| formula | space group | theory | result |
|---|---|---|---|
| Li₃Bi₉SbP₃S₁₂ | I4₁/amd, tetragonal | ML-r2SCAN, quasi-harmonic to first order | r2SCAN-calculated average linear thermal expansivity at room temperature 19 10⁻⁶/K |
| elpasolite Rb₂NaCuF₆ | - | ML-r2SCAN and HSE06 | static dielectric constant ε_0 5.8 |